Estimated by a model fitted to DFT

We ran estimated HSE06 on the B-on-In substitution as a nearest neighbour of a single F atom replacing O in crystalline InGaZnO4, with Ga and Zn ordered in rows and found that its binding energy (positive if they attract) (B_In(0) + F_O(+1) → B_In–F_O(+1)) is 0.62 eV.
When a nearest-neighbor pair of Y substituting for Zn and a Cl_O substitution in zincite (ZnO) is calculated with ML-HSE06, the binding energy (positive if they attract) (Fermi level at mid-gap) is -0.66 eV.
We ran estimated HSE06 on a complex of an extra H atom between lattice sites and Br substituting for As at nearest-neighbour separation in zinc-blende GaAs and found that its complex binding energy with E_F at mid-gap is 0.89 eV.
We ran estimated HSE06 on the Cd_Ca-Hf_Ca complex in fluorite CaF2 and found that its pair binding energy at total charge +2 is 0.28 eV.
When a nearest-neighbor pair of a potassium interstitial and calcium at an aluminum site in α-Al2O3 is calculated with ML-predicted HSE06, the association energy for Ca_Al(+1) + K_i(+1) → Ca_Al–K_i(+2) is 0.19 eV.
When interstitial K next to interstitial vanadium (V, which isn't a vacancy) in α-quartz SiO2 (P3221) is calculated with ML-HSE06 hybrid DFT, the complex binding energy (> 0 is attractive) for (K_i-vanadium_i)^{-1} formed from K_i^{-1} + vanadium_i^{0} is 1.06 eV.
When Te substituting for Ge beside Se at a Ge site in diamond-cubic Ge is calculated with ML-HSE06, the neutral complex dissociation energy is 0.42 eV.
We ran ML-HSE06 on zinc replacing a gallium atom next to an extra, interstitial nitrogen atom in monoclinic Ga2O3 and found that its energy released by the reaction Zn_Ga(+1) + N_i(+2) → Zn_Ga–N_i(+3) is 0.26 eV.